Neural-network predictions for real and hypothetical materials:

crystal & symmetry & method & ε2 at 1 eV excluding the intraband (Drude) term \\
\hline
PtDySi & Pnma, orthorhombic & ML-r²SCAN & 20 \\
Ag3PtZr2 & Pmm2, orthorhombic & ML-r²SCAN & 34 \\
SnSc6Te5 & C2/m, monoclinic & ML-r²SCAN & 3.7 \\
GaCo6Ti & Fm-3m, cubic & ML-r²SCAN & 48 \\
HfSi2GeRuAu3 & Fdd2 & ML-r²SCAN & 30 \\
NiMgCa2 & P4/mmm, tetragonal & ML-r²SCAN & 24 \\
Zn2MgCaGe & Imm2, orthorhombic & ML-r²SCAN & 12 \\
Pt2PdCo4 & R-3m, rhombohedral & ML-r²SCAN & 48 \\
Ga8NiZr2 & Pmmn, orthorhombic & ML-r²SCAN & 40 \\
InAl4Hf & F-43m, cubic & ML-r²SCAN & 65 \\
InAuPd2Sc4 & R-3m, rhombohedral & ML-r²SCAN & 16 \\
Ca2ScCo2Sb2Pt10 & I-4, tetragonal & ML-r²SCAN & 44 \\
Ag2In8Al22Sc7 & R-3m, rhombohedral & ML-r²SCAN & 63 \\
GaFe5O3 & C2 & ML-r²SCAN & 19 \\
Hf2CoAl3 & P63/mmc & ML-r²SCAN & 34 \\
Sc2Pd7Ca3 & R-3m, rhombohedral & ML-r²SCAN & 38 \\
InPd14Mn & P4/mmm, tetragonal & ML-r²SCAN & 44 \\
Ga3IrPd2Sc3 & P-62m, hexagonal & ML-r²SCAN & 29 \\
VTaP & P-62m, hexagonal & ML-r²SCAN & 40 \\
SnAg9 & C2/m, monoclinic & ML-r²SCAN & 33 \\
Hf2OsSi2 & C2/m & ML-r²SCAN & 29 \\
Au5Ga2Al4 & C2/m & ML-r²SCAN & 51 \\
NaCaLuBi5 & P-3m1 & ML-r2SCAN+rVV10 & 32 \\
La2Pd3Pt & Ibam, orthorhombic & ML-r²SCAN & 28 \\
RuPdP & P4/nmm, tetragonal & ML-r²SCAN & 18 \\
TiCuNiSn & F-43m & ML-r²SCAN & 21 \\
PtSc2B6 & Pbam, orthorhombic & ML-r²SCAN & 25 \\
Pd6Zn3TiSc3 & P63/mmc, hexagonal & ML-r²SCAN & 35 \\
Ni5Zn4 & I4/mmm, tetragonal & ML-r²SCAN & 38 \\
CuRbYTe3 & P21/m, monoclinic & ML-r2SCAN+rVV10 & 4.6 \\
Yb2MnCo2Si3Ir & Pnma & ML-r²SCAN & 30 \\
Ho4CoIn & F-43m & ML-r²SCAN & 40 \\